Ti3N5(001) surface (P4/nmm) by ML-r²SCAN → workfunction 4.5 eV
Er3Sb2Se (Immm), (100) surface by ML-r²SCAN → workfunction 3.3 eV
NbP(201) surface (P4/mmm) by ML-r²SCAN → workfunction 4.3 eV
MgRuGe(10-10) surface (P-62m) by ML-r²SCAN → workfunction 4.0 eV